Neural-network predictions for materials that may not exist (not first-principles results)

ML-r2SCAN+rVV10 predicts that Si-Mg-O glass (cation ratio Si:Mg = 83:17) (remark: a learned potential made the glass) has a material density of 2.35 g/cm^3.
ML-r2SCAN+rVV10 gives amorphous Al86Ba14 oxide (remark: a learned potential made the glass) a material density of 3.51 g/cm^3.
ML-r2SCAN+rVV10 gives aluminum hafnium boron oxide glass (Al0.43Hf0.4B0.17O1.7) (remark: a learned potential made the glass) a material density of 6.05 g/cm^3.
ML-r2SCAN+rVV10 gives amorphous S90Li10 oxide (remark: a learned potential made the glass) a material density of 2.86 g/cm^3.
ML-r2SCAN+rVV10 gives Lu-La-O glass (cation ratio Lu:La = 64:36) (remark: a learned potential made the glass) a material density of 8.02 g/cm^3.
ML-r2SCAN+rVV10 gives Se-Ge-Sb glass (24 at.% Ge and 21 at.% Sb, balance Se) (remark: a learned potential made the glass) a material density of 4.91 g/cm^3.
ML-r2SCAN+rVV10 gives Ba-W-O glass (cation ratio Ba:W = 89:11) (remark: a learned potential made the glass) a material density of 5.70 g/cm^3.
ML-r2SCAN+rVV10 gives zinc hafnium tantalum oxide glass (Zn0.43Hf0.31Ta0.26O1.7) (remark: a learned potential made the glass) a material density of 7.82 g/cm^3.
ML-r2SCAN+rVV10 gives tantalum zinc indium tungsten oxide glass (Ta0.4Zn0.28In0.19W0.13O1.955) (remark: a learned potential made the glass) a material density of 7.06 g/cm^3.
ML-r2SCAN+rVV10 gives silicon magnesium strontium boron oxide glass (Si0.5Mg0.25Sr0.17B0.08O1.54) (remark: a learned potential made the glass) a material density of 2.95 g/cm^3.
ML-r2SCAN+rVV10 predicts that zirconium silicon aluminum hafnium oxide glass (Zr0.46Si0.25Al0.17Hf0.12O1.915) (remark: a learned potential made the glass) has a material density of 4.83 g/cm^3.
ML-r2SCAN+rVV10 predicts that zirconium lanthanum barium oxide glass (Zr0.6La0.31Ba0.09O1.755) (remark: a learned potential made the glass) has a material density of 5.66 g/cm^3.
ML-r2SCAN+rVV10 predicts that boron zinc titanium oxide glass (B0.46Zn0.42Ti0.12O1.35) (remark: a learned potential made the glass) has a material density of 3.77 g/cm^3.
ML-r2SCAN+rVV10 gives Al-Si-La-O glass (cation ratio Al:Si:La = 83:10:7) (remark: a learned potential made the glass) a material density of 3.39 g/cm^3.
ML-r2SCAN+rVV10 predicts that SiMgON glass (34.1 at.% Si, 10.2 at.% Mg, 10.6 at.% O and 45.2 at.% N) (remark: a learned potential made the glass) has a material density of 2.95 g/cm^3.
ML-r2SCAN+rVV10 predicts that SiZrON glass (33.1 at.% Si, 5.4 at.% Zr, 30.8 at.% O and 30.8 at.% N) (remark: a learned potential made the glass) has a material density of 3.15 g/cm^3.
ML-r2SCAN+rVV10 predicts that As-Se-Ca glass (18 at.% Se and 3 at.% Ca, balance As) (remark: a learned potential made the glass) has a material density of 4.65 g/cm^3.
ML-r²SCAN predicts that non-crystalline Fe-B-Zr (30 at.% B and 14 at.% Zr, balance Fe) (remark: a learned potential made the glass) has a material density of 6.95 g/cm^3.
ML-r2SCAN+rVV10 gives Ag-Sb-Ge glass (35 at.% Sb and 16 at.% Ge, balance Ag) (remark: a learned potential made the glass) a material density of 7.79 g/cm^3.
ML-r2SCAN+rVV10 gives amorphous Sr83Al17 oxide (remark: a learned potential made the glass) a material density of 4.29 g/cm^3.
ML-r2SCAN+rVV10 predicts that zirconium tungsten titanium oxide glass (Zr0.49W0.32Ti0.19O2.32) (remark: a learned potential made the glass) has a material density of 5.49 g/cm^3.
ML-r2SCAN+rVV10 predicts that Se-Sb-Ge glass (17 at.% Sb and 14 at.% Ge, balance Se) (remark: a learned potential made the glass) has a material density of 4.62 g/cm^3.
ML-r2SCAN+rVV10 predicts that amorphous Ti61Ga32Ta7 oxide (remark: a learned potential made the glass) has a material density of 4.65 g/cm^3.
ML-r2SCAN+rVV10 gives ZrMgTaON glass (29.4 at.% Zr, 4.7 at.% Mg, 2.2 at.% Ta, 52.8 at.% O and 10.8 at.% N) (remark: a learned potential made the glass) a material density of 5.55 g/cm^3.
ML-r2SCAN+rVV10 predicts that amorphous Al33Mo30Si27Ni10 oxide (remark: a learned potential made the glass) has a material density of 3.63 g/cm^3.
ML-r2SCAN+rVV10 gives amorphous Ga38In37Al25 oxide (remark: a learned potential made the glass) a material density of 5.42 g/cm^3.
ML-r2SCAN+rVV10 gives HfMgZrON glass (25.3 at.% Hf, 9.4 at.% Mg, 6.1 at.% Zr, 33.2 at.% O and 26 at.% N) (remark: a learned potential made the glass) a material density of 8.10 g/cm^3.
ML-r²SCAN predicts that amorphous Zr51P34W8Cu7 (remark: a learned potential made the glass) has a material density of 6.91 g/cm^3.
ML-r2SCAN+rVV10 gives SiAlON glass (28 at.% Si, 11.4 at.% Al, 35.8 at.% O and 24.9 at.% N) (remark: a learned potential made the glass) a material density of 2.82 g/cm^3.
ML-r2SCAN+rVV10 gives tellurium niobium tantalum oxide glass (Te0.53Nb0.33Ta0.14O2.235) (remark: a learned potential made the glass) a material density of 5.45 g/cm^3.
ML-r2SCAN+rVV10 gives S-As glass (44 at.% As, balance S) (remark: a learned potential made the glass) a material density of 3.20 g/cm^3.
ML-r2SCAN+rVV10 predicts that germanium tantalum oxide glass (Ge0.56Ta0.44O2.22) (remark: a learned potential made the glass) has a material density of 5.54 g/cm^3.